Output of a DFT surrogate for known or invented materials:

According to ML-DFT (r2SCAN), Mg3Pd12Bi (space group P4/mmm) has an rms band velocity at the Fermi level of 3.2 ×10⁵ m/s.